# Surrogate-model predictions for real and hypothetical materials (not simulated directly)

Within ML-r2SCAN with hybrid band edges, amorphous Al0.7Zr0.3O1.65 deposited on Ge (remark: a learned potential made the glass; this method failed a lab check) is found to have a conduction band offset (Al0.7Zr0.3O1.65 minus Ge) of 2.7 eV.
the junction between GaAs1−xSbx (x = 0.3125) and GaAs1−xPx (x = 0.4375), strained to In0.0625Al0.9375As (001) was studied in ML-HSE06 with spin–orbit coupling (remark: this method failed a lab check), where its CBO (GaAs0.5625P0.4375 relative to GaAs0.6875Sb0.3125) equals 0.2 eV.